# A fitted model's guesses for possibly hypothetical materials (not calculations)

ML-r2SCAN+rVV10 with HSE06 band edges run on Si2N2O(010) grown on AlGaN2(010) [wurtzite (10-10)], coincidence cell 2 finished: VBO (Si2N2O relative to AlGaN2) = 0.0 eV
ML-r2SCAN+rVV10 with HSE06 band edges run on RbLaS2(10-14) grown on WSe2(0001) finished: VBO (RbLaS2 relative to WSe2) = -0.3 eV
ML-r2SCAN+rVV10 with HSE06 band edges run on CaAl4O7(11-1) grown on PtP2(110) finished: VBO (CaAl4O7 relative to PtP2) = -2.5 eV
ML-r2SCAN+rVV10 with HSE06 band edges run on SrBiO3(011) grown on BaGeF6(10-10) finished: VBO (SrBiO3 relative to BaGeF6) = 5.8 eV
ML-r2SCAN+rVV10 with HSE06 band edges run on CaCd2P2(0001) grown on ferroelectric orthorhombic HfO2(100) finished: VBO (CaCd2P2 relative to HfO2) = 4.2 eV
ML-r2SCAN+rVV10 with HSE06 band edges run on SrTiO3(100) grown on trigonal GeO2(10-10) finished: VBO (SrTiO3 relative to GeO2) = 1.5 eV
ML-r2SCAN+rVV10 with HSE06 band edges run on InGaAs2(100) [zincblende (110)] grown on CdZnTe2(001) [zincblende (100)] finished: VBO (InGaAs2 relative to CdZnTe2) = 0.1 eV
ML-r2SCAN+rVV10 with HSE06 band edges run on Pna21 ZnCl2(010) on I4/m Ga2Te5(100) finished: VBO (ZnCl2 relative to Ga2Te5) = -2.3 eV
ML-r2SCAN+rVV10 with HSE06 band edges run on orthorhombic SrZrO3(010) grown on CdTe(110), coincidence cell 3 finished: VBO (SrZrO3 relative to CdTe) = -2.4 eV
ML-r2SCAN+rVV10 with HSE06 band edges run on RuP2(101) grown on MgAl2O4(100) finished: VBO (RuP2 relative to MgAl2O4) = 3.5 eV
ML-r2SCAN+rVV10 with HSE06 band edges run on K2O(110) grown on Ba3MgNb2O9(11-20) finished: VBO (K2O relative to Ba3MgNb2O9) = 2.0 eV
ML-r2SCAN+rVV10 with HSE06 band edges run on NaCl(100) grown on InBr(010), coincidence cell 2 finished: VBO (NaCl relative to InBr) = -3.1 eV
ML-r2SCAN+rVV10 with HSE06 band edges run on GaPO4(0001) grown on Ga4GeO8(20-1) finished: VBO (GaPO4 relative to Ga4GeO8) = 0.5 eV
ML-r2SCAN+rVV10 with HSE06 band edges run on MgF2(100) grown on InSe(0001) (P-6m2), coincidence cell 2 finished: VBO (MgF2 relative to InSe) = -5.7 eV
ML-r2SCAN+rVV10 with HSE06 band edges run on Pnma P2O5(100) on Fd-3m Ge(110), fit 2 finished: VBO (P2O5 relative to Ge) = -6.5 eV
ML-r2SCAN+rVV10 with HSE06 band edges run on FeF2(101) grown on Ag2SiS3(001) finished: VBO (FeF2 relative to Ag2SiS3) = 0.3 eV
ML-r2SCAN+rVV10 with HSE06 band edges run on RbLuS2(10-14) grown on CsS(011) finished: VBO (RbLuS2 relative to CsS) = -0.7 eV
ML-r2SCAN+rVV10 with HSE06 band edges run on t-ZrO2(101) grown on rhombohedral BaTiO3(11-20) finished: VBO (ZrO2 relative to BaTiO3) = -0.2 eV
ML-r2SCAN+rVV10 with HSE06 band edges run on Gd3BiO3(100) grown on BaGeO3(001) (remark: 4f levels left out) finished: VBO (Gd3BiO3 relative to BaGeO3) = 5.6 eV
ML-r2SCAN+rVV10 with HSE06 band edges run on AlGa3N4(010) [wurtzite (11-20)] grown on NiCl2(0001) finished: VBO (AlGa3N4 relative to NiCl2) = 1.7 eV
ML-r2SCAN+rVV10 with HSE06 band edges run on Si2CN4(100) grown on CaS(100) finished: VBO (Si2CN4 relative to CaS) = -0.7 eV
ML-r2SCAN+rVV10 with HSE06 band edges run on P21/c SrNb2O6(010) on P63/mmc WSe2(0001) finished: VBO (SrNb2O6 relative to WSe2) = -2.6 eV
ML-r2SCAN+rVV10 with HSE06 band edges run on RbAlF4(001) grown on InP(110) finished: VBO (RbAlF4 relative to InP) = -2.3 eV
ML-r2SCAN+rVV10 with HSE06 band edges run on Fd-3m ZnCr2O4(110) on F-43m GaAs(110) finished: VBO (ZnCr2O4 relative to GaAs) = -1.9 eV